Estimates from a network trained on simulations for possibly hypothetical materials.

Task: estimate the ML-r2SCAN result for the interchange of one Mo atom and one Hg atom in HgMoO4 (mercury(II) molybdate) (No. 2) (charge: 0).
Answer: energy to exchange two nearby atoms 3.7 eV

Q: What does ML-r2SCAN give for Ag and Be on each other's sites in Ag2Be2O3 (I41/amd) (charge: 0)?
A: The energy to exchange two nearby atoms is 3.3 eV.

Task: estimate the ML-r2SCAN result for the interchange of one As atom and one Ga atom in Ga8As7N (No. 216) (charge: 0).
Answer: energy to exchange two nearby atoms 2.2 eV

Q: What does ML-r2SCAN give for the interchange of one Ru atom and one Ni atom in NiRu3Al4 (No. 47) (charge: 0)?
A: The energy to exchange two nearby atoms is 0.2 eV.